Task: estimate the ML-r²SCAN+rVV10 result for tetragonal La₅BiTe₄ in I4/mmm, #139.
Answer: mean sound speed 2.21 km/s

Q: What does ML-DFT (r2SCAN) give for LaY2Pt2 in P-4m2?
A: The Young's modulus is 42.7 GPa.

Q: What does ML-r²SCAN shifted to the HSE06 gap give for Na2PbZrF8 in I-4?
A: The refractive index at 589 nm (across c) is 1.61.

Q: What does ML-r²SCAN+rVV10 give for a film of SiSe₂(010) (Ibam) on Bi₂Te₂S(0001) (R3̄m)?
A: The interface dipole is -0.08 eV.